Estimates for ideal, clean interfaces

When Pt<sub>3</sub>Ge(101) [I4/mcm] on top of LiPd(10-10) [P-6m2] is calculated with ML-predicted r²SCAN+rVV10, the work of separation is 3.08 J/m². When P42/mnm TaO2(100) on P4/mmm TiAlN2(001) [rock salt (100)] is calculated with ML-predicted r²SCAN+rVV10, the work of separation is 2.32 J/m². We ran ML-predicted r²SCAN+rVV10 on LaYO<sub>3</sub>(001) [Pnma] on top of SrGd<sub>2</sub>O<sub>4</sub>(001) [Pnma] and found that its work of separation is 1.55 J/m². We ran ML-predicted r²SCAN+rVV10 on MgAg(111) [Pm-3m] on top of Re(0001) [P6<sub>3</sub>/mmc] and found that its work of separation is 2.87 J/m².